Rough figures, taken from calculations and perturbed at random

{"formula": "m-hafnium(IV) oxide", "case": "Cu–In defect pair (Cu_i–In_Hf)", "xc": "approximate DFT-HSE06", "charge-state transition level (2+/+) under the CBM [eV]": 4.28}